# Approximate values from a learned model for known or invented materials

Compound  Method  Remark  Result
InGaAs (In fraction 0.875)/AlSb heterostructure, pseudomorphic on GaAs(001)  ML-HSE06 + SOC  this method failed a lab check  valence band offset (In<sub>0.875</sub>Ga<sub>0.125</sub>As relative to AlSb) -0.42 eV
GaAsSb (Sb fraction 0.5625)/SiGe (Ge fraction 0.15625) heterostructure, pseudomorphic on GaAs(001)  ML-HSE06 + SOC  this method failed a lab check  valence band offset (GaAs<sub>0.4375</sub>Sb<sub>0.5625</sub> relative to Si<sub>0.84375</sub>Ge<sub>0.15625</sub>) 0.69 eV